Learned estimates of DFT results for known or invented materials

formula & space group & method & visible light transmittance of a 10 nm film [%] \\
\hline
MgCd$_{3}$NiSn$_{4}$Hg$_{3}$ & Pnma & ML-r²SCAN & 15 \\